Machine-learning estimates, not calculations

* Zr(0001)/Ti-ended 312 MAX-type Ti3AlC2(0001) interface: estimated r2SCAN+rVV10 (remark: this method has passed no lab check, and failed one on pairs that react) work of separation 3.92 J m⁻²
* CaAl4O7(100) [C2/c] with a Ta2GaC(0001) [P6_3/mmc] overlayer: estimated r2SCAN+rVV10 (remark: this method failed a lab check: work of separation) work of separation 2.05 J m⁻²
* Ba2NF(01-12) [R-3m] with a VB(010) [Cmcm] overlayer: estimated r2SCAN+rVV10 (remark: this method failed a lab check: work of separation) work of separation 0.55 J m⁻²
* Ti2InN(0001) [P6_3/mmc] with a Ta2AlC(0001) [P6_3/mmc] overlayer: estimated r2SCAN+rVV10 work of separation 5.96 J m⁻²
* KZnF3(100) [Pm-3m] with a NiB(010) [Cmcm] overlayer: estimated r2SCAN+rVV10 (remark: this method failed a lab check: work of separation) work of separation 1.04 J m⁻²
* AlTaO4(001) [Pbcn] with a VTc(110) [Pm-3m] overlayer: estimated r2SCAN+rVV10 (remark: this method failed a lab check: work of separation) work of separation 1.82 J m⁻²
* ThRh3(110) [Pm-3m] with a Nb5Se4(110) [I4/m] overlayer: estimated r2SCAN+rVV10 work of separation 2.58 J m⁻²
* P63/mmc LaSeF(0001) on R-3m Al4C3(0001): estimated r2SCAN+rVV10 work of separation 0.86 J m⁻²
* SrRuO3(010) [Pnma] with a Ta(110) [Im-3m] overlayer: estimated r2SCAN+rVV10 work of separation 5.65 J m⁻²
* RuSi(100) [P2_13] with a TiO2(100) [P4_2/mnm] overlayer: estimated r2SCAN+rVV10 work of separation 0.87 J m⁻²
* P213 FeSi(110) on Im-3 CoSb3(110): estimated r2SCAN+rVV10 work of separation 2.49 J m⁻²
* ZnIn2Se4(100) [I-4] with a Co2AlSi2(01-11) [P-3m1] overlayer: estimated r2SCAN+rVV10 (remark: this method failed a lab check: work of separation) work of separation 0.88 J m⁻²
* NaTmS2(0001) [R-3m] with a HfZrO4(101) [P-1] [baddeleyite (-101)] overlayer: estimated r2SCAN+rVV10 work of separation 0.78 J m⁻²
* Ce(111) on Ti-ended Ti2SnC(0001) (211 MAX structure): estimated r2SCAN+rVV10 (remark: this method has passed no lab check, and failed one on pairs that react) work of separation 2.95 J m⁻²
* P4/mmm MnPt(110) on C2/m As2Te3(001): estimated r2SCAN+rVV10 (remark: this method failed a lab check: work of separation) work of separation 1.95 J m⁻²
* P6/mmm LaCu2(10-11) on I4mm Pb2ZrTiO6(100) [perovskite (110)]: estimated r2SCAN+rVV10 (remark: this method failed a lab check: work of separation) work of separation 2.12 J m⁻²
* Ga2O3(100) [C2/m] with a PrHg(100) [Pm-3m] overlayer: estimated r2SCAN+rVV10 (remark: this method failed a lab check: work of separation) work of separation 1.86 J m⁻²
* Sr(001) on Ti5Si3(10−10) (Mn5Si3 structure): estimated r2SCAN+rVV10 (remark: this method has passed no lab check, and failed one on pairs that react) work of separation 1.74 J m⁻²
* Fd-3m HfMo2(111) on Im-3m Mo(110): estimated r2SCAN+rVV10 work of separation 5.82 J m⁻²
* Ni3Sn4(100) [C2/m] with a Pb(100) [Fm-3m] overlayer: estimated r2SCAN+rVV10 work of separation 1.91 J m⁻²
* P6/mmm FeSn(20-21) on P63/mmc Ti(0001): estimated r2SCAN+rVV10 work of separation 3.55 J m⁻²
* P-3m1 Ag2F(01-11) on P63/mmc BN(0001): estimated r2SCAN+rVV10 (remark: this method failed a lab check: work of separation) work of separation 0.43 J m⁻²
* SrTiO3(110) [Pm-3m] with an YRh2(110) [Fd-3m] overlayer: estimated r2SCAN+rVV10 (remark: this method failed a lab check: work of separation) work of separation 2.03 J m⁻²
* InGaAs2(100) [P-4m2] [zincblende (110)] with an AlAs(110) [F-43m] overlayer: estimated r2SCAN+rVV10 work of separation 1.68 J m⁻²
* BaF2(110) [Fm-3m] with an YMg(110) [Pm-3m] overlayer: estimated r2SCAN+rVV10 (remark: this method failed a lab check: work of separation) work of separation 0.76 J m⁻²
* NbAs(101) [I4_1md] with a PtCoO2(01-12) [R-3m] overlayer: estimated r2SCAN+rVV10 work of separation 2.66 J m⁻²
* Rh2O3(010) [Pbcn] with an YN(100) [Fm-3m] overlayer: estimated r2SCAN+rVV10 work of separation 1.58 J m⁻²
* WC(10-10) [P-6m2] with a SrHg(100) [Pm-3m] overlayer: estimated r2SCAN+rVV10 work of separation 2.64 J m⁻²
* Rh(111)/W5Si3-type W5Si3(101) interface: estimated r2SCAN+rVV10 (remark: this method has passed no lab check, and failed one on pairs that react) work of separation 5.35 J m⁻²
* Li(110) [Im-3m] with a CuAl2(101) [I4/mcm] overlayer: estimated r2SCAN+rVV10 work of separation 1.79 J m⁻²
* SrPd2(100) [Fd-3m] with a Pb(100) [Fm-3m] overlayer: estimated r2SCAN+rVV10 work of separation 1.74 J m⁻²
* TlBiS2(10-14) [R-3m] with a Bi2O2Te(103) [I4/mmm] overlayer: estimated r2SCAN+rVV10 work of separation 0.74 J m⁻²